1. hexagonal Re(10-11)/mullite-type Bi2Al4O9(001) Schottky contact: ML-r2SCAN+rVV10 with HSE06 band edges (remark: this method failed a lab check) φBn 1.5 eV
2. Pm-3m HoTl(110) on Pnma SrSnO3(001): ML-r2SCAN+rVV10 with HSE06 band edges (remark: this method failed a lab check; 4f levels left out) φBn -0.2 eV
3. hexagonal Co(10-10)/hexagonal AlN(10-10) Schottky contact: ML-r2SCAN+rVV10 with HSE06 band edges (remark: this method failed a lab check) φBn 3.0 eV
4. P42/mnm CrO2(101) on P63mc BeO(10-10): ML-r2SCAN+rVV10 with HSE06 band edges (remark: this method failed a lab check) φBn 5.6 eV
5. P6/mmm TiB2(10-11) on I-42m Cu2CdGeSe4(103): ML-r2SCAN+rVV10 with HSE06 band edges (remark: this method failed a lab check) φBn 0.1 eV
6. face-centered cubic Al(100)/cubic Li2Se(110) Schottky contact: ML-r2SCAN+rVV10 with HSE06 band edges (remark: this method failed a lab check) φBn 1.3 eV
7. trigonal Ag2F(10-10)/orthorhombic YF3(010) Schottky contact: ML-r2SCAN+rVV10 with HSE06 band edges (remark: this method failed a lab check) φBn 4.7 eV
8. tetragonal ZrS(001)/rhombohedral Sb2TeSe2(0001) Schottky contact: ML-r2SCAN+rVV10 with HSE06 band edges (remark: this method failed a lab check) φBn -0.4 eV
9. hexagonal TaS2(0001)/cubic LiCl(100) Schottky contact: ML-r2SCAN+rVV10 with HSE06 band edges (remark: this method failed a lab check) φBn 5.6 eV
10. AlB2-type ThNi2(10-11)/NaCl-type NaI(100) Schottky contact: ML-r2SCAN+rVV10 with HSE06 band edges (remark: this method failed a lab check) φBn 1.1 eV
11. Fm-3m Rh(111) on P42/mnm Bi2MgO6(100): ML-r2SCAN+rVV10 with HSE06 band edges (remark: this method failed a lab check) φBn -0.8 eV
12. hexagonal ZrB2(0001)/rhombohedral NaNO3(11-20) Schottky contact: ML-r2SCAN+rVV10 with HSE06 band edges (remark: this method failed a lab check) φBn 1.1 eV
13. L12 Ni3Si(111)/tetragonal CdGeAs2(110) Schottky contact: ML-r2SCAN+rVV10 with HSE06 band edges (remark: this method failed a lab check) φBn -0.2 eV
14. hexagonal Zr(0001)/orthorhombic Pb3O4(110) Schottky contact: ML-r2SCAN+rVV10 with HSE06 band edges (remark: this method failed a lab check) φBn 0.1 eV
15. tetragonal MoO2(100)/orthorhombic Sn2S3(001) Schottky contact: ML-r2SCAN+rVV10 with HSE06 band edges (remark: this method failed a lab check) φBn 0.9 eV
16. TiSi2(021) (Cmcm)/cubic SnSe(110) Schottky contact: ML-r2SCAN+rVV10 with HSE06 band edges (remark: this method failed a lab check) φBn 0.2 eV
17. Pm-3m Ti3AlN(110) on Cmcm InVO4(010): ML-r2SCAN+rVV10 with HSE06 band edges (remark: this method failed a lab check) φBn 0.9 eV
18. cubic BaMoO3(111)/tetragonal ZnF2(101) Schottky contact: ML-r2SCAN+rVV10 with HSE06 band edges (remark: this method failed a lab check) φBn 0.8 eV
19. tetragonal MoO2(100)/cubic CsBr(110) Schottky contact: ML-r2SCAN+rVV10 with HSE06 band edges (remark: this method failed a lab check) φBn 4.3 eV
20. orthorhombic CrB(010)/orthorhombic Y3GaO6(110) Schottky contact: ML-r2SCAN+rVV10 with HSE06 band edges (remark: this method failed a lab check) φBn 1.7 eV
21. cubic La(100)/hexagonal AlN(11-20) Schottky contact, coincidence cell 3: ML-r2SCAN+rVV10 with HSE06 band edges (remark: this method failed a lab check) φBn 2.6 eV
22. Cu3Au-type NbIr3(100)/trigonal SrZn2As2(10-11) Schottky contact: ML-r2SCAN+rVV10 with HSE06 band edges (remark: this method failed a lab check) φBn 0.4 eV
23. C2/m Ni3Sn4(100) on P-3m1 Ge2Sb2Se5(0001): ML-r2SCAN+rVV10 with HSE06 band edges (remark: this method failed a lab check) φBn 0.1 eV
24. tetragonal Pd4Se(100)/defect chalcopyrite ZnAl2Se4(001) Schottky contact: ML-r2SCAN+rVV10 with HSE06 band edges (remark: this method failed a lab check) φBn 1.8 eV